Surrogate-model predictions

Formula  Symmetry  Case  Theory  Migration barrier [eV]
tetragonal O₂Ti  P4₂/mnm  diffusion of Ti-site Zn via Ti vacancies, rutile, q = -6  surrogate r2SCAN  1.53
GeO2  P42/mnm  Nb migration by the interstitial mechanism, rutile, charge +3  surrogate HSE06  1.88